Estimates for ideal, clean interfaces

Q: What does surrogate r2SCAN+rVV10 give for the trigonal Ni2In3(01-11)/trigonal Ta2C(01-11) interface?
A: The work of separation is 2.8 J m-2.

Task: estimate the surrogate r2SCAN+rVV10 result for the PuBr3-type DyCl3(001)/trigonal SrZn2As2(0001) interface.
Answer: work of separation 0.3 J m-2